Surrogate-model predictions

Crystal	Theory	Remark	Work of separation [J/m²]
HoAuSn (110) (F4̄3m) grown on NaCl (100) (Fm3̄m)	ML-estimated r2SCAN+rVV10	-	0.47
Pm-3m LuPd(110) on P63/mmc CuS(0001)	ML-estimated r2SCAN+rVV10	-	2.74
ThNi₂ (0001) (P6/mmm) grown on YSi₂ (101̄1) (P6/mmm)	ML-estimated r2SCAN+rVV10	-	3.65
Cu (100) (Fm3̄m) grown on TlI (001) (Cmcm)	ML-estimated r2SCAN+rVV10	this method failed a lab check: work of separation	0.91